Predictions of a model fitted to DFT for known or invented materials:

Compound, Space group, Case, Functional, Remark, Result
La1 Lu1 O3, #8, -, ML-HSE06, -, ε∞ 3.9
Au1 Br7 Rb2, #139, -, ML-r²SCAN+rVV10, -, hole mass 1.0 m₀
Pd₃B/c-BN(001) metal-semiconductor junction, -, -, ML-r²SCAN with HSE06 band edges, this method failed a lab check, Ec − EF at the interface 3.1 eV
crystalline Sc₃Hf/a-HfO₂ gate stack, -, -, ML-r²SCAN, a learned potential made the glass, work of adhesion Wad for rigid separation 4.4 J m-2
Hf1 O2, #62, manganese-on-hafnium substitution, ML-r²SCAN with HSE06 band edges, further charges may be stable, charge-state transition level (0/-) referenced to the VBM 1.8 eV
Ag4 B2 O3 S17 W5, #2, -, ML-HSE06, -, formation energy from the elements -0.7 eV atom⁻¹
a-ZrO₂-Ta₂O₅ (molar ratio 71:29), -, -, ML-r²SCAN+rVV10, a learned potential made the glass, modulus of elasticity in tension 117 GPa
Al1 Cu2 In1 Te4, #82, "strontium-on-indium substitution, optimal growth conditions for forming the defect", ML-r²SCAN+rVV10 with HSE06 band edges, further charges may be stable, formation energy for EF in the middle of the band gap 1.4 eV
Au1 Sb1, #194, (0001)-oriented surface, ML-PBEsol, -, surface energy per unit area 0.7 J m-2
Ir(001)/LiF(001) (rock salt type) interface, -, -, ML-r²SCAN+rVV10, this method failed a lab check, work of interfacial separation per unit area 0.4 J m-2
C1 K2 O3, #15, phosphorus-on-oxygen substitution, ML-r²SCAN with HSE06 band edges, further charges may be stable, charge-state transition level (0/-) referenced to the VBM 3.5 eV
"In₀.₀₆₂₅Al₀.₂₅Ga₀.₆₈₇₅As–Hg₀.₁₈₇₅Mg₀.₈₁₂₅S heterointerface, pseudomorphic on ZnSe(001)", -, -, ML-HSE06+SOC, this method failed a lab check, valence band offset ΔEv (positive if lower in Hg₀.₁₈₇₅Mg₀.₈₁₂₅S) 1.8 eV
MgNb2Ru4Sn, R-3m, "neutral Ru vacancy, Ru-rich", ML-r²SCAN, -, formation energy 1.7 eV
Ba1 F5 Ga1, #71, (001)-oriented surface, ML-r²SCAN, -, surface energy per unit area 0.4 J m-2
"Sr₀.₅Ca₀.₅SnO₃–SrZr₀.₇₅Hf₀.₂₅O₃ heterointerface, pseudomorphic on LaInO₃(001)", -, -, an ML model of a dielectric-dependent hybrid+SOC, this method failed a lab check, valence band offset ΔEv (positive if lower in SrZr₀.₇₅Hf₀.₂₅O₃) -0.1 eV
Pt(111)/YOF(0001) (rhombohedral oxyfluoride type) interface, -, -, ML-r²SCAN+rVV10 with HSE06 band edges, -, Ec − EF at the interface 4.3 eV